the a-HfSiO4–AlBa interface was studied in ML-r²SCAN (remark: a learned potential made the glass; this method failed a lab check), where its EWF equals 3.60 eV.

the a-ZrO2–CdNi interface was studied in ML-r²SCAN (remark: a learned potential made the glass; this method failed a lab check), where its EWF equals 3.89 eV.

MnSi3 on amorphous Al2O3 was studied in ML-r²SCAN (remark: a learned potential made the glass; this method failed a lab check), where its EWF equals 4.11 eV.

AgTi on amorphous ZrO2 was studied in ML-r²SCAN (remark: a learned potential made the glass; this method failed a lab check), where its EWF equals 3.78 eV.

the a-HfO2–Pb3Rh interface was studied in ML-r²SCAN (remark: a learned potential made the glass; this method failed a lab check), where its EWF equals 4.15 eV.

Within ML-r²SCAN, the a-HfO2–crystalline Ta3HfN4 interface, with 2 O/nm² at the interface (remark: a learned potential made the glass; this method failed a lab check) is found to have an EWF of 4.98 eV.

crystalline W3Pt on amorphous Al2O3 with 7 O/nm² between them was studied in ML-r²SCAN (remark: a learned potential made the glass; this method failed a lab check), where its EWF equals 5.22 eV.

Within ML-r²SCAN, the a-SiO2–crystalline AlIr interface (remark: a learned potential made the glass; this method failed a lab check) is found to have an EWF of 4.32 eV.

the a-Al2O3–La3Tc interface was studied in ML-r²SCAN (remark: a learned potential made the glass; this method failed a lab check), where its EWF equals 3.35 eV.

Within ML-r²SCAN, WV on amorphous ZrO2 (remark: a learned potential made the glass; this method failed a lab check) is found to have an EWF of 3.97 eV.

Within ML-r²SCAN, the a-Al2O3–Tl3Nb interface, with 7 O/nm² at the interface (remark: a learned potential made the glass; this method failed a lab check) is found to have an EWF of 4.89 eV.

crystalline Zr3AlC4 on amorphous HfO2 with 7 O/nm² between them was studied in ML-r²SCAN (remark: a learned potential made the glass; this method failed a lab check), where its EWF equals 3.95 eV.

Within ML-r²SCAN, crystalline PtC on amorphous ZrO2 (remark: a learned potential made the glass; this method failed a lab check) is found to have an EWF of 4.56 eV.

the a-HfO2–Tc3Nb interface was studied in ML-r²SCAN (remark: a learned potential made the glass; this method failed a lab check), where its EWF equals 3.97 eV.

Within ML-r²SCAN, the a-ZrO2–Be3Sn interface (remark: a learned potential made the glass; this method failed a lab check) is found to have an EWF of 3.65 eV.

Within ML-r²SCAN, the a-HfSiO4–crystalline Zr interface (remark: a learned potential made the glass; this method failed a lab check) is found to have an EWF of 3.91 eV.